Q: What does ML-r²SCAN give for GdSi on AlN(0001)?
A: The interfacial energy γ is 1.73 J/m2.